Machine-learning estimates, not calculations

Pm-3m BaZrO3(100) on Fm-3m K2PtCl6(100) | estimated r²SCAN+rVV10 | ideal work of separation (W_sep): 0.4 J/m²
Ta(110)/V2C(110) (ζ-Fe2N structure) | estimated r²SCAN+rVV10 (remark: this method has passed no lab check, and failed one on pairs that react) | separation work: 4.7 J/m²
FeNi3(110) on top of IrGe(001) | estimated r²SCAN+rVV10 | ideal work of separation (W_sep): 3.5 J/m²
TiAl(101)/OsB2(210) (ruthenium diboride structure) | estimated r²SCAN+rVV10 (remark: this method has passed no lab check, and failed one on pairs that react) | separation work: 4 J/m²